ZrMo$_{2}$(110) contact on PtF$_{4}$(110); ML-r2SCAN+rVV10 with HSE06 band edges (remark: this method failed a lab check); Schottky barrier Φ$_{n}$ 1.26 eV
P4/mmm FePt(001) on F-43m ZnSe(110); ML-r2SCAN+rVV10 with HSE06 band edges (remark: this method failed a lab check); Schottky barrier Φ$_{n}$ 0.59 eV
TiSi$_{2}$(021) (Cmcm) contact on Na$_{2}$Te(111); ML-r2SCAN+rVV10 with HSE06 band edges (remark: this method failed a lab check); Schottky barrier Φ$_{n}$ 1.57 eV
Ag(110) contact on AgCd$_{2}$GaS$_{4}$(100); ML-r2SCAN+rVV10 with HSE06 band edges (remark: this method failed a lab check); Schottky barrier Φ$_{n}$ 0.76 eV
NiAs(10$\bar{1}$0) contact on Bi$_{2}$O$_{2}$Te(103); ML-r2SCAN+rVV10 with HSE06 band edges (remark: this method failed a lab check); Schottky barrier Φ$_{n}$ -0.29 eV
SrPd$_{5}$(10$\bar{1}$0) contact on Sb$_{2}$Te$_{3}$(0001); ML-r2SCAN+rVV10 with HSE06 band edges (remark: this method failed a lab check); Schottky barrier Φ$_{n}$ 0.04 eV
PrPt$_{2}$(100) contact on RbI(100); ML-r2SCAN+rVV10 with HSE06 band edges (remark: this method failed a lab check; 4f levels left out); Schottky barrier Φ$_{n}$ 1.22 eV
Fm-3m LaBi(100) on Pnma YF3(010); ML-r2SCAN+rVV10 with HSE06 band edges (remark: this method failed a lab check); Schottky barrier Φ$_{n}$ 2.85 eV
hexagonal C(0001) contact on InF$_{3}$(10$\bar{1}$4), coincidence cell 2; ML-r2SCAN+rVV10 with HSE06 band edges (remark: this method failed a lab check); Schottky barrier Φ$_{n}$ 0.27 eV
NiSb(10$\bar{1}$1) contact on TlCl(110); ML-r2SCAN+rVV10 with HSE06 band edges (remark: this method failed a lab check); Schottky barrier Φ$_{n}$ 0.27 eV
LaRh(010) contact on Sr$_{2}$GeSe$_{4}$(100); ML-r2SCAN+rVV10 with HSE06 band edges (remark: this method failed a lab check); Schottky barrier Φ$_{n}$ 0.38 eV
HfMo$_{2}$(100) contact on Cu$_{2}$HgGeS$_{4}$(110); ML-r2SCAN+rVV10 with HSE06 band edges (remark: this method failed a lab check); Schottky barrier Φ$_{n}$ 0.39 eV
Ir(111) contact on AlGa$_{3}$N$_{4}$(010) [wurtzite (11-20)]; ML-r2SCAN+rVV10 with HSE06 band edges (remark: this method failed a lab check); Schottky barrier Φ$_{n}$ 1.72 eV
Ti$_{5}$Si$_{3}$(10$\bar{1}$0) contact on InP(100); ML-r2SCAN+rVV10 with HSE06 band edges (remark: this method failed a lab check); Schottky barrier Φ$_{n}$ 0.49 eV
HfTe$_{2}$(0001) contact on CaTe(100); ML-r2SCAN+rVV10 with HSE06 band edges (remark: this method failed a lab check); Schottky barrier Φ$_{n}$ 2.01 eV
PtCoO$_{2}$(0001) contact on trigonal La$_{2}$O$_{3}$(0001); ML-r2SCAN+rVV10 with HSE06 band edges (remark: this method failed a lab check); Schottky barrier Φ$_{n}$ 2.48 eV
CuAu(101) contact on Mg$_{2}$Si(111); ML-r2SCAN+rVV10 with HSE06 band edges (remark: this method failed a lab check); Schottky barrier Φ$_{n}$ 0.06 eV
Ba$_{2}$Nb$_{5}$O$_{9}$(001) contact on TeO$_{2}$(101), coincidence cell 2; ML-r2SCAN+rVV10 with HSE06 band edges (remark: this method failed a lab check); Schottky barrier Φ$_{n}$ 0.94 eV
TiAl(110) contact on LaNbO$_{4}$(010); ML-r2SCAN+rVV10 with HSE06 band edges (remark: this method failed a lab check); Schottky barrier Φ$_{n}$ 0.72 eV
Ir$_{3}$Ge$_{7}$(100) contact on SrIn$_{2}$P$_{2}$(10$\bar{1}$0), coincidence cell 4; ML-r2SCAN+rVV10 with HSE06 band edges (remark: this method failed a lab check); Schottky barrier Φ$_{n}$ 1.29 eV
SrAg$_{5}$(0001) contact on Ge$_{2}$ON$_{2}$(100); ML-r2SCAN+rVV10 with HSE06 band edges (remark: this method failed a lab check); Schottky barrier Φ$_{n}$ 1.91 eV
Ti$_{8}$C$_{5}$(0001) contact on Si(100); ML-r2SCAN+rVV10 with HSE06 band edges (remark: this method failed a lab check); Schottky barrier Φ$_{n}$ 0.48 eV
P21/c MoO2(010) on R-3m KErTe2(10-14); ML-r2SCAN+rVV10 with HSE06 band edges (remark: this method failed a lab check; 4f levels left out); Schottky barrier Φ$_{n}$ 1.65 eV
Zr$_{2}$InN(0001) contact on AlAs(110); ML-r2SCAN+rVV10 with HSE06 band edges (remark: this method failed a lab check); Schottky barrier Φ$_{n}$ 0.53 eV